Within ML-r2SCAN+rVV10, InVO$_4$(011) covered by rhombohedral BaTiO$_3$(11$\bar{2}$0) (remark: this method failed a lab check) is found to have a W$_{sep}$ of 1.40 J/m².
Within ML-r2SCAN+rVV10, Ca$_2$SnO$_4$(101) covered by KF(100) (remark: this method failed a lab check) is found to have a W$_{sep}$ of 0.64 J/m².
BaSnO$_3$(100) covered by GaP(110) was studied in ML-r2SCAN+rVV10 (remark: this method failed a lab check), where its W$_{sep}$ equals 1.04 J/m².
CaZn$_2$As$_2$(10$\bar{1}$1) covered by Rb$_2$O(110) was studied in ML-r2SCAN+rVV10 (remark: this method failed a lab check), where its W$_{sep}$ equals 0.96 J/m².
Fm-3m LiI(100) on P2/c InTaO4(110) was studied in ML-r2SCAN+rVV10 (remark: this method failed a lab check), where its W$_{sep}$ equals 0.70 J/m².
CaMg$_2$Sb$_2$(0001) covered by Cu$_2$O(110) was studied in ML-r2SCAN+rVV10 (remark: this method failed a lab check), where its W$_{sep}$ equals 1.87 J/m².
MgF$_2$(101) covered by Zr$_2$InN(0001) was studied in ML-r2SCAN+rVV10 (remark: this method failed a lab check), where its W$_{sep}$ equals 1.12 J/m².
Ge$_2$As$_2$Te$_5$(0001) covered by MgCl$_2$(0001) was studied in ML-r2SCAN+rVV10 (remark: this method failed a lab check), where its W$_{sep}$ equals 0.19 J/m².
RbLaSe$_2$(0001) covered by Ta(100) was studied in ML-r2SCAN+rVV10 (remark: this method failed a lab check), where its W$_{sep}$ equals 0.23 J/m².
Pm-3m ZrIr3(100) on Pnma PdSi(111) was studied in ML-r2SCAN+rVV10 (remark: this method failed a lab check), where its W$_{sep}$ equals 4.74 J/m².
Within ML-r2SCAN+rVV10, GaAs(110) covered by Al(100) (remark: this method failed a lab check) is found to have a W$_{sep}$ of 0.98 J/m².
Within ML-r2SCAN+rVV10, kesterite Ag$_2$ZnSnS$_4$(001) covered by Ca$_3$V$_2$O$_8$(100), fit 3 (remark: this method failed a lab check) is found to have a W$_{sep}$ of 0.76 J/m².
Within ML-r2SCAN+rVV10, TiAl$_3$(001) covered by ZnGeP$_2$(100) (remark: this method failed a lab check) is found to have a W$_{sep}$ of 2.55 J/m².
Within ML-r2SCAN+rVV10, P-3m1 Hf2N2S(01-11) on F-43m ZnS(110) (remark: this method failed a lab check) is found to have a W$_{sep}$ of 0.69 J/m².
rhombohedral Ga$_2$O$_3$(01$\bar{1}$2) covered by body-centered cubic W(110), fit 2 was studied in ML-r2SCAN+rVV10 (remark: this method failed a lab check), where its W$_{sep}$ equals 2.65 J/m².
Within ML-r2SCAN+rVV10, Pa-3 CuS2(100) on P42/mnm HfO2(100) (remark: this method failed a lab check) is found to have a W$_{sep}$ of 0.49 J/m².